Rough figures, taken from calculations and perturbed at random

| formula | space group | case | theory | remark | result |
|---|---|---|---|---|---|
| hafnium zirconate | Pc, No. 7 | F incorporated on the O sublattice neighboring Y incorporated on the Hf sublattice, ordered alloy structure | approximate HSE06 | - | binding energy (positive if they attract) (F_O(-1) + Y_Hf(-1) → F_O–Y_Hf(-2)) 0.37 eV |
| m-hafnium dioxide | - | C incorporated on the O sublattice neighboring Ta incorporated on the Hf sublattice | approximate HSE06 | - | binding energy (positive if they attract) (C_O(+1) + Ta_Hf(+1) → C_O–Ta_Hf(+2)) 0.07 eV |
| α-quartz silicon dioxide | P3$_2$21, No. 154 | C incorporated on the Si sublattice neighboring a Si-site vacancy | approximate HSE06 | C_Si–v_Si(0) may not be converged; C_Si–v_Si can rearrange into a lower defect | binding energy (positive if they attract) (Fermi level at mid-gap) 0.86 eV |